Values estimated by a neural network for materials that may not exist (not first-principles results):

Crystal & Method & Interfacial energy γ [J m-2] \\
\hline
Ta$_{5}$Sb$_{4}$/AlN(000$\bar{1}$) Schottky junction & ML-r²SCAN & 2.20 \\
PtTe$_{2}$/AlGaN$_{2}$(000$\bar{1}$) Schottky junction & ML-r²SCAN & 1.86 \\
YRh/BeTe(110) Schottky junction & ML-r²SCAN & -0.43 \\
SrSi/CdS(0001) Schottky junction & ML-r²SCAN & -2.00 \\